Estimated by a model fitted to DFT

Calculations on a nearest-neighbor pair of Re in place of one Hf atom and a Cu_Hf substitution in monoclinic HfO2 [P21/c] with ML-estimated HSE06 yield an energy released by the reaction Cu_Hf(-1) + Re_Hf(+3) → Cu_Hf–Re_Hf(+2) of 1.03 eV.

With surrogate HSE06, we obtain for chlorine at a carbon site paired with interstitial nitrogen in 3C-SiC a fixed-charge binding energy (q = 0) of 1.6 eV.